A fitted model's guesses for materials that may not exist (not calculations).

Zn6Au5Cu [P6/mmm]
functional: ML-r2SCAN
maximum Drude plasma frequency: 8.27 eV

Cu2Se3 [Pnnm]
functional: ML-r²SCAN+rVV10
maximum Drude plasma frequency: 3.89 eV

BaY18Co4GeBi6 [P-6c2]
functional: ML-r²SCAN+rVV10
maximum Drude plasma frequency: 1.88 eV

Mn2Rb3S4 [C2/c]
functional: ML-r²SCAN+rVV10
maximum Drude plasma frequency: 1.46 eV

Bi4Pt2Pd [C2/m]
functional: ML-r²SCAN+rVV10
maximum Drude plasma frequency: 5.87 eV

Ni4Y3Ca3Ge6 [P21/c]
functional: ML-r2SCAN
maximum Drude plasma frequency: 3.12 eV

Zr2SbN [P63/mmc]
functional: ML-r2SCAN
maximum Drude plasma frequency: 4.07 eV

Pt12Pd24Tl6Mn3Dy10 [P1]
functional: ML-r2SCAN
maximum Drude plasma frequency: 3.30 eV

Al4Hf2Y [Immm]
functional: ML-r2SCAN
maximum Drude plasma frequency: 4.77 eV

Fe6Al2Cr [C2/m]
functional: ML-r2SCAN
maximum Drude plasma frequency: 3.96 eV

Au2Ni2TcAlY12 [Immm]
functional: ML-r2SCAN
maximum Drude plasma frequency: 1.73 eV

Sr2GaSn3 [Fmmm]
functional: ML-r2SCAN
maximum Drude plasma frequency: 4.69 eV

ZrTiAs2 [P4/mmm]
functional: ML-r²SCAN+rVV10
maximum Drude plasma frequency: 5.43 eV

Hf2CrAg [P4/mmm]
functional: ML-r2SCAN
maximum Drude plasma frequency: 4.32 eV

Al5Ni [P321]
functional: ML-r2SCAN
maximum Drude plasma frequency: 4.98 eV

Mg4LaY3 [P4/mmm]
functional: ML-r2SCAN
maximum Drude plasma frequency: 2.90 eV

AgCuIrY [P4mm]
functional: ML-r2SCAN
maximum Drude plasma frequency: 4.05 eV

Ru2ZrHf2La [P2/c]
functional: ML-r2SCAN
maximum Drude plasma frequency: 3.34 eV

Mg3Sc10Si4IrS8 [P3m1]
functional: ML-r2SCAN
maximum Drude plasma frequency: 2.53 eV

Al4In2GePt9 [P3m1]
functional: ML-r2SCAN
maximum Drude plasma frequency: 5.16 eV

Sn2MnHf6 [P-62m]
functional: ML-r2SCAN
maximum Drude plasma frequency: 4.40 eV

W12Zn2V3AlMg2 [P4/mbm]
functional: ML-r2SCAN
maximum Drude plasma frequency: 4.19 eV

In3Pt2La3 [P63/mcm]
functional: ML-r2SCAN
maximum Drude plasma frequency: 3.65 eV

Pt4MnMg3 [Pmma]
functional: ML-r2SCAN
maximum Drude plasma frequency: 5.10 eV

GaIn2Pd4Sr [R-3m]
functional: ML-r2SCAN
maximum Drude plasma frequency: 6.22 eV

TmSc3S [Pnma]
functional: ML-r²SCAN+rVV10
maximum Drude plasma frequency: 2.22 eV

Ca2CoIn6 [P-3m1]
functional: ML-r2SCAN
maximum Drude plasma frequency: 3.56 eV

Sn6Ag6Ca [Immm]
functional: ML-r2SCAN
maximum Drude plasma frequency: 5.16 eV

Hf10Sn7 [P-31m]
functional: ML-r2SCAN
maximum Drude plasma frequency: 3.25 eV

In3RhNi2Cr3 [P-62m]
functional: ML-r2SCAN
maximum Drude plasma frequency: 2.96 eV

YLa2Ga9 [P4/mmm]
functional: ML-r2SCAN
maximum Drude plasma frequency: 5.95 eV

Ba4GePd3Rh2 [I4mm]
functional: ML-r2SCAN
maximum Drude plasma frequency: 2.51 eV